Properties predicted by machine learning for possibly hypothetical materials

[ML-DFT (r2SCAN)] NbMnB (P-62m): Debye temperature TD = 741 K